1. Sn2NdVO6 (C2/m, #12): ML-r2SCAN effective mass (holes) 1.41 m_e
2. K2NbOF5 (Cm, #8): ML-r2SCAN effective mass (holes) 19.1 m_e
3. CsK2Ga3Ag3O12 (P21/c, #14): ML-r2SCAN effective mass (holes) 9.8 m_e
4. Bi2TiO5 (C2/c, #15): ML-r2SCAN effective mass (holes) 2.29 m_e
5. Cs2TcO3F3 (R3m, #160): ML-r2SCAN effective mass (holes) 21.4 m_e
6. Cs2Li2USe4 (C2/m, #12): ML-r²SCAN+rVV10 effective mass (holes) 4.2 m_e
7. ZrPS4Cl (P-1, #2): ML-r²SCAN+rVV10 effective mass (holes) 2.17 m_e
8. DyAl4InO9 (Pbca): ML-r2SCAN effective mass (holes) 8.6 m_e